Output of a DFT surrogate for real and hypothetical materials (not simulated directly):

Calculations on Ag1 C3 Mg2 (space group R$\bar{3}$m) with ML-DFT (r2SCAN) yield a plasma energy ħω_p (r2SCAN) of 4.25 eV.

With ML-r2SCAN+rVV10, we obtain for Au3 Ca8 Cu3 Sb2 (space group P$\bar{4}$2m) a Drude plasma frequency of 2.58 eV.

Calculations on Co2 N2 Na1 Th1 (space group P4$_{2}$/nnm) with ML-DFT (r2SCAN) yield a Drude plasma frequency of 2.64 eV.

With ML-DFT (r2SCAN), we obtain for Hf2InAl (space group Amm2) a Drude plasma frequency of 4.47 eV.

With ML-DFT (r2SCAN), we obtain for Be2 Pr1 Ru2 (space group I4/mmm) a Drude plasma frequency of 4.27 eV.

With ML-DFT (r2SCAN), we obtain for As2 Bi1 Hf4 Ni1 Sb3 (space group P$\bar{6}$m2) a Drude plasma frequency of 2.30 eV.

With ML-r2SCAN+rVV10, we obtain for Pt3 Se2 (space group P$\bar{3}$m1) a Drude plasma frequency of 4.89 eV.

Calculations on Hf2 P4 Pd4 Sc1 (space group Pm) with ML-DFT (r2SCAN) yield a Drude plasma frequency of 1.78 eV.